Machine-learning estimates, not calculations

Calculations on NbTe2(10-1) (C2/m)/CaMoO4(001) (I4_1/a) with estimated r²SCAN+rVV10 (remark: this method failed a lab check: work of separation) yield a work of separation (WoS) of 0.31 J m-2.
With estimated r²SCAN+rVV10, we obtain for the Pb(111)/TiAl-terminated Ti3AlN(111) interface (remark: this method has passed no lab check, and failed one on pairs that react) an interfacial cleavage energy of 2.08 J m-2.